Within ML-r2SCAN+rVV10, Be1 Cd1 N4 Sn2 [I-42m, #121] is found to have a rigidity modulus of 71 GPa.